Calculated results with some random noise added

| crystal | space group | system | method | remark | result |
|---|---|---|---|---|---|
| fcc nickel | - | vacancy-mediated ruthenium diffusion on the nickel sublattice | approximate r²SCAN | - | 3D migration barrier 1.57 eV |
| SnO2 | P42/mnm | Y migration by the vacancy mechanism, rutile, on Sn's site, paired with a vacancy of Sn, charge -5 | approximate r²SCAN | r2SCAN's barrier changed by -0.40 eV from the smaller supercell to the larger, so it may not be converged in the cell's size; The guest and the vacancy have formal charges of one sign, so they may repel, and be kept together only by the definition | 3D migration barrier 2.78 eV |
| diamond-cubic germanium | - | Be_i diffusion, 2+ charge state | approximate HSE06 | - | 3D migration barrier 0.17 eV |
| zircon-type ZrSiO4 | - | vacancy-mediated fluorine diffusion on the oxygen sublattice, 1+ charge state | approximate r²SCAN | At the highest saddle the closed shell isn't the lowest electronic state | 3D migration barrier 4.67 eV |
| GeO2 | P42/mnm | Mg migration by the interstitial mechanism, rutile, charge +2 | approximate r²SCAN | - | Em along [0 0 1] 0.29 eV |
| zinc-blende ZnS | - | vacancy-mediated beryllium diffusion on the zinc sublattice, 2- charge state | approximate r²SCAN | - | 3D migration barrier 2.04 eV |
| zinc-blende gallium antimonide | - | Pt_i diffusion, neutral charge state | approximate r²SCAN | - | 3D migration barrier 0.88 eV |
| hcp ruthenium | - | vacancy-mediated zirconium diffusion on the ruthenium sublattice | approximate r²SCAN | - | 3D migration barrier 2.65 eV |
| BeO | P63mc | In migration by the interstitial mechanism, wurtzite, charge +3 | approximate r²SCAN | In r2SCAN a form with the displaced host atom further from the guest, or the host further rearranged, lies up to 0.2 eV below the lowest compact form | migration energy in the (0 0 1) plane 1.9 eV |
| YF3 | Pnma | Ni migration by the interstitial mechanism, orthorhombic, charge 0 | approximate HSE06 | - | Em along [0 1 0] 0.34 eV |
| monoclinic zirconia | - | Ni_i diffusion, neutral charge state | approximate HSE06 | - | migration energy in the (1 0 0) plane 1.58 eV |
| hexagonal lanthanum oxide | - | Sb_i diffusion, 5+ charge state | approximate r²SCAN | - | migration energy in the (0 0 1) plane 1.56 eV |